Calculated results with some random noise added

Task: estimate the approximate HSE06 result for the La_Hf-Ti_Hf pair in HfZrO4 [Pc] (an ordered alloy) (remark: the host may rearrange around La_Hf–Ti_Hf(+1)).
Answer: energy of the +1/0 transition above the valence band top 0.67 eV

Q: What does approximate HSE06 give for W at a site normally held by Hf with one H atom in an interstitial position as its nearest neighbour in monoclinic HfO2 [P21/c]?
A: The +2/+1 level, VBM-referenced is 3.14 eV.